| Crystal | Space group | Functional | Density of states at the Fermi level [per eV per atom] |
|---|---|---|---|
| CoNi2CuN (cobalt nickel copper nitride) | P4/mmm, No. 123 | ML-r²SCAN | 0.519 |
| Pd2GeSb | Pmmn | ML-r²SCAN | 0.409 |
| Ag3SnBr8 (silver tin bromide) | C222, No. 21 | ML-r2SCAN+rVV10 | 0.505 |
| Y8Ti12Si3AuC16 | P63/mmc | ML-r²SCAN | 0.248 |
| Ta-W compound Ta2W5 | I4/mmm, No. 139 | ML-r²SCAN | 0.370 |
| Hf-Rh compound Hf4Rh | I4/m, No. 87 | ML-r²SCAN | 0.97 |
| Ni10B6Sn | P-31m, No. 162 | ML-r²SCAN | 0.441 |
| Ba2CuZn6Ga | R-3m | ML-r²SCAN | 0.445 |